Surrogate-model predictions

ML-HSE predicts that the iron-magnesium pair (Fe_{Hf}–Mg_{Hf}) in hafnium dioxide [Pca21] (remark: shallow levels aren't counted) has an acceptor level (0/-1) above Ev of 1.34 eV.
ML-estimated HSE predicts that Sb on Zr's site next to Zn on Zr's site in monoclinic ZrO2 [P21/c] (remark: shallow levels aren't counted) has a transition level (-1/-3) above Ev of 3.89 eV.